Machine-learning estimates, not calculations

| formula | functional | remark | work of interfacial separation [J m⁻²] |
|---|---|---|---|
| AuSn4 (010) [Ccce]/CuPN2 (101) [I-42d] junction | ML-r2SCAN+rVV10 | this method failed a lab check: work of separation | 1.8 |
| VH2 (110) [Fm-3m]/BaTe (100) [Fm-3m] junction | ML-r2SCAN+rVV10 | this method failed a lab check: work of separation | 0.8 |